Neural-network predictions for real and hypothetical materials (not simulated directly):

Y(Ag) in orthorhombic silver selenogallate was studied in ML-HSE06 (remark: further charges may be stable), where its (+1/0) defect level above the top of the valence band equals 1.48 eV. Within ML-r2SCAN+rVV10 with HSE06 band edges, Cl(Se) in Rb3GePSe7 (space group #2) (remark: further charges may be stable) is found to have a (0/−1) defect level above the top of the valence band of 1.30 eV. Fm-3m TiN(100) on Ia-3 Pr2O3(110) was studied in ML-r2SCAN+rVV10 (remark: this method failed a lab check), where its work of interfacial separation equals 1.05 J m-2. Ta-terminated ε-Fe2N-structured Ta2N(10−11) with an Al(111) overlayer was studied in ML-r2SCAN+rVV10 (remark: this method failed a lab check), where its work of separation (WoS) equals 3.80 J m-2.